Estimates from a network trained on simulations for real and hypothetical materials:

| Formula | Space group | Method | C$_{66}$ [GPa] |
|---|---|---|---|
| Sn$_3$AuNb$_{12}$ | Pmmm | ML-DFT (r2SCAN) | 45.9 |
| Sc$_6$GeP$_2$S$_3$ | C2/m | ML-DFT (r2SCAN) | 57.3 |
| Ti$_3$Nd$_4$Ca$_9$B$_6$Te$_8$O$_{46}$ | P2$_1$ | ML-DFT (r2SCAN) | 42.7 |
| AuPt$_6$Pd$_{18}$Ca$_2$Sr$_5$ | C2/m | ML-DFT (r2SCAN) | 43.1 |
| Sr$_8$Se$_7$S | P-1 | ML-r²SCAN+rVV10 | 29.4 |
| Y$_6$Ge$_3$TeS$_2$ | C2/m | ML-DFT (r2SCAN) | 37.7 |
| In$_5$CsS$_8$ | C2/m | ML-DFT (r2SCAN) | 20.5 |
| Ta$_2$Sn$_3$CaO$_{12}$ | P2/c | ML-r²SCAN+rVV10 | 81.3 |
| Zn$_3$SeTe$_2$ | Fdd2 | ML-r²SCAN+rVV10 and r²SCAN | 21.7 |
| Cd$_2$ZnGaSr$_3$ | Imm2 | ML-DFT (r2SCAN) | 22.3 |
| RbGaH3BP2O10 | C2/c | ML-DFT (r2SCAN) | 36.2 |
| Ir$_2$Al$_3$ | C2/m | ML-DFT (r2SCAN) | 101.4 |
| BeGeB$_2$N$_4$ | I-42m | ML-DFT (r2SCAN) | 238.2 |
| Rb2BaO2 | C2/m | ML-DFT (r2SCAN) | 9.1 |
| NbAlO$_4$ | C2/m | ML-DFT (r2SCAN) | 72.0 |
| Al$_{11}$NiLa | C2/m | ML-DFT (r2SCAN) | 47.0 |
| SnIrSc$_2$P | P4/mmm | ML-DFT (r2SCAN) | 56.3 |
| ZnNi$_2$Ti$_3$P$_6$O$_{24}$ | P1 | ML-r²SCAN+U | 58.8 |
| Cu$_2$Pd$_3$La$_2$ | Cmcm | ML-DFT (r2SCAN) | 22.4 |
| Pb(VO)2(PO4)2 | P-1 | ML-r²SCAN+U | 46.0 |
| RhSi$_4$Sn$_4$ | P1 | ML-DFT (r2SCAN) | 44.7 |
| SnZn$_3$Cu | Pmmm | ML-DFT (r2SCAN) | 30.9 |
| Au$_2$Pt$_{12}$Al$_{10}$Nb$_3$Mg$_2$ | P-42m | ML-DFT (r2SCAN) | 71.3 |
| MnInTeO$_6$ | C2/c | ML-r²SCAN+U | 85.6 |
| Sn(OCN)F | P1 | ML-r²SCAN+rVV10 | 14.5 |
| SrY6TiBiRu2O14 | P-1 | ML-r²SCAN+U | 58.2 |
| Al$_2$AgPt$_2$NiHf$_3$ | Imm2 | ML-DFT (r2SCAN) | 98.6 |
| Ir$_5$Ca$_2$B$_4$ | Fmmm | ML-DFT (r2SCAN) | 90.1 |
| Zr$_5$O$_2$Ti | C2/c | ML-DFT (r2SCAN) | 76.8 |
| Ti$_2$ScAsN | P-42m | ML-DFT (r2SCAN) | 116.0 |
| Ta$_3$Pt$_4$MgBa$_2$ | P-4m2 | ML-DFT (r2SCAN) | 38.1 |
| Sc$_6$MgO$_{20}$P$_4$ | P-1 | ML-DFT (r2SCAN) | 63.1 |